A dilute Ru solute in Au (Fm-3m) was studied in ML-r²SCAN, where its ΔH_sol (elemental solute reference) equals 1.41 eV.

Within ML-r²SCAN+U, CaVSi2O7 (C2) is found to have an estimated VBM–CBM gap of 1.38 eV.

amorphous Fe86Zn14 oxide was studied in ML-r²SCAN with HSE06's shift (remark: a learned potential made the glass; this method failed a lab check), where its estimated optical band gap Eg from the Tauc plot equals 3.71 eV.

melt-quenched amorphous silicon lanthanum titanium oxide (Si₀.₅₄La₀.₃₃Ti₀.₁₃O₁.₈₃₅) was studied in ML-r²SCAN+rVV10 (remark: a learned potential made the glass), where its modulus of elasticity equals 75 GPa.

Within ML-r²SCAN, TiSc₃As₂ (Immm, no. 71) is found to have an estimated VBM–CBM gap of 0.00 eV.

IrTe2 on AlGaN2(000-1) was studied in ML-r²SCAN, where its interface energy E_int equals 2.01 J/m^2.

Cu₃Mg₃LaSb₂ (C2/c, no. 15) was studied in ML-r²SCAN, where its rigidity modulus equals 39.1 GPa.

Within ML-r²SCAN with hybrid band edges, the interface between a-Ti₀.₈B₀.₂O₁.₃₈N₀.₃₅ and GaN (remark: a learned potential made the glass; this method failed a lab check) is found to have a ΔEc (insulator relative to the semiconductor) of 0.50 eV.

The (112̄0) face of hexagonal elpasolite CrNaCs₂F₆ (from the bulk band edges) was studied in ML-r²SCAN+U, where its VBM depth below vacuum equals 6.46 eV.

Lu₂C₃N₆ (R3̄c, no. 167) was studied in ML-r²SCAN, where its high-frequency dielectric constant ε∞ equals 3.58.

Within ML-r²SCAN with HSE06 band edges, an YAu/InAlAs₂(001) Schottky junction (remark: this method failed a lab check) is found to have a Schottky barrier to the conduction band of 0.19 eV.

A neutral osmium monovacancy (V_Os) in Os₂W₂La (I4/mmm, no. 139) (μ_Os at the Os-rich limit) was studied in ML-r²SCAN, where its formation energy E_f equals 2.55 eV.

Within ML-r²SCAN, Li2CoGeC2O8 (P-1) is found to have an electron effective mass of 9.0 m₀.

Ga₁₂ZnO₁₉ (C2/c, no. 15) was studied in ML-HSE06, where its high-frequency dielectric constant ε∞ equals 3.66.

Zr₁₃Sb₂PC₁₁ (R3̄m, no. 166) was studied in ML-r²SCAN, where its bulk modulus equals 187 GPa.

Within ML-r²SCAN, amorphous Ti-Si-Y-O (cation ratio Ti:Si:Y = 57:24:19) (remark: a learned potential made the glass) is found to have an E_form of -3.10 eV atom⁻¹.